# Learned estimates of DFT results for real and hypothetical materials

Within ML-r²SCAN, BaPt3GaPd (Cmcm, No. 63) is found to have a reflectance at 550 nm of 55 %. Y3Ti4In2Fe3B7 (Pnma, No. 62) was studied in ML-r²SCAN, where its reflectance at 550 nm equals 49 %. Within ML-r²SCAN, TiRu3Cr8 (P3m1) is found to have a reflectance at 550 nm of 64 %. Within ML-r²SCAN, TmCuIn (P-62m) is found to have a reflectance at 550 nm of 52 %. Ta4WRu3 (I4/mmm, No. 139) was studied in ML-r²SCAN, where its reflectance at 550 nm equals 58 %. Within ML-r²SCAN, Pd2ZnIn2 (P-3m1, No. 164) is found to have a reflectance at 550 nm of 50 %. Within ML-r²SCAN, Ag7Zn2 (P-31m) is found to have a reflectance at 550 nm of 91 %. La9Sn13Bi3Rh4Au18 (P3m1) was studied in ML-r²SCAN, where its reflectance at 550 nm equals 54 %. Hf3Ru2Pt (P4/mmm) was studied in ML-r²SCAN, where its reflectance at 550 nm equals 45 %. Within ML-r²SCAN, Sr2Mg3GaAl4 (P-4m2, No. 115) is found to have a reflectance at 550 nm of 59 %. Within ML-r²SCAN, TiPt8Cu2 (C2/m) is found to have a reflectance at 550 nm of 68 %. Within ML-r²SCAN, HfAlRhPt (Pmmm, No. 47) is found to have a reflectance at 550 nm of 47 %.